Machine-learning estimates, not calculations

Task: estimate the surrogate r2SCAN+rVV10 result for I4/mmm TiGa3(001) on P4/nmm ZrSiS(001).
Answer: W_sep 1.28 J/m2

Q: What does surrogate r2SCAN+rVV10 give for Mo3Si(110) [Pm-3n] on top of PrCd(110) [Pm-3m]?
A: The W_sep is 3.13 J/m2.

Task: estimate the surrogate r2SCAN+rVV10 result for a film of Ce(111) on HfGeO4(112) (scheelite structure) (remark: this method failed a lab check: a work of adhesion's change between two substrates).
Answer: W_sep 3 J/m2

Task: estimate the surrogate r2SCAN+rVV10 result for BaAg5(0001) [P6/mmm] on top of MnO2(101) [P42/mnm] (remark: this method failed a lab check: work of separation).
Answer: W_sep 2.01 J/m2

Task: estimate the surrogate r2SCAN+rVV10 result for P21/m TaSe3(10-1) on Pnma PtSi(100).
Answer: W_sep 0.68 J/m2

Q: What does surrogate r2SCAN+rVV10 give for BaF2(111) [Fm-3m] on top of SnTe(100) [Fm-3m]?
A: The W_sep is 0.28 J/m2.

Q: What does surrogate r2SCAN+rVV10 give for P6/mmm YSi2(11-20) on I4/m Ti5Se4(110)?
A: The W_sep is 1.08 J/m2.

Q: What does surrogate r2SCAN+rVV10 give for Ir4Si5(001) [P21/m] on top of Er(0001) [P63/mmc]?
A: The W_sep is 4.16 J/m2.

Task: estimate the surrogate r2SCAN+rVV10 result for SrTl(111) [Pm-3m] on top of SeO2(100) [P42/mbc] (remark: this method failed a lab check: work of separation).
Answer: W_sep 2.25 J/m2

Task: estimate the surrogate r2SCAN+rVV10 result for Nb5B6(010) [Cmmm] on top of NaI(110) [Fm-3m] (remark: this method failed a lab check: work of separation).
Answer: W_sep 0.84 J/m2

Task: estimate the surrogate r2SCAN+rVV10 result for Fm-3m LuS(100) on Fm-3m Ag(100).
Answer: W_sep 1.48 J/m2

Q: What does surrogate r2SCAN+rVV10 give for YNi2(100) [Fd-3m] on top of VP(10-10) [P63/mmc]?
A: The W_sep is 3.25 J/m2.